# Learned estimates of DFT results for possibly hypothetical materials (not calculations)

[ML-r2SCAN+rVV10 with HSE06 band edges] Pm-3m LaPb3(100) on P21/c La2Si2O7(001) (remark: this method failed a lab check): Schottky barrier to the conduction band = 2.21 eV
[ML-r2SCAN+rVV10] orthorhombic Pd2B (101) grown on 6H SiC (0001)B (remark: this method failed a lab check): work of separation per unit area = 3.33 J m-2
[ML-r2SCAN+rVV10] Cs3BS3 (R-3c), Vac_B^{0} center, under boron-rich conditions: formation energy E_f = 2.90 eV
[ML-r2SCAN+rVV10 with HSE06 band edges] NaCl-type KI (100)/tetragonal Cu2HgSiTe4 (110) stack: valence-band edge of KI above that of Cu2HgSiTe4 = -1.61 eV
[ML-r²SCAN] NaMgOF (Pnma): modulus of rigidity = 45.4 GPa
[ML-r2SCAN+rVV10 with HSE06 band edges] monolayer arsenene supported on Os (0001) (remark: this method failed a lab check): Schottky barrier to the conduction band = 0.86 eV
[ML-HSE06 with spin–orbit coupling] interface of ZnS0.25Te0.75 with MgS0.625Te0.375 on GaAs0.4375Sb0.5625(110) (remark: this method failed a lab check): conduction-band edge of MgS0.625Te0.375 above that of ZnS0.25Te0.75 = 0.26 eV
[ML-r²SCAN] SrFe4C3 (P4/mmm): enthalpy of formation = 0.20 eV atom⁻¹
[ML-r²SCAN] largely disordered AlTl on amorphous Al2O3 with 7 O/nm² between them (remark: a learned potential made the glass): unrelaxed work of separation = 2.91 J m-2
[ML-r2SCAN+rVV10] orthorhombic AlTaO4 (010) grown on hexagonal BN (0001) (remark: this method failed a lab check): work of separation per unit area = 0.39 J m-2
[an ML model of a dielectric-dependent hybrid with spin–orbit coupling] CaTiO3/K0.5Na0.5SbO3 on Ca0.5Pb0.5SnO3(001) (remark: this method failed a lab check): valence-band edge of CaTiO3 above that of K0.5Na0.5SbO3 = 0.63 eV
[ML-r²SCAN] AlGe6In5 (P21): estimated electronic band gap = 0.00 eV
[ML-r2SCAN+rVV10] cubic Cs2PtCl6 (100) grown on trigonal SiO2 (10-10) (remark: this method failed a lab check): work of separation per unit area = 0.41 J m-2
[ML-r²SCAN] Ga4FeTh(11-20) surface (P-6m2): surface formation energy = 1.15 J m-2
[ML-r²SCAN] amorphous zirconium zinc oxide (Zn/(Zr+Zn) = 0.14) (remark: a learned potential made the glass): static k value = 23.4
[ML-r²SCAN] Sn4AuPd2(001) surface (C2/m): surface formation energy = 0.79 J m-2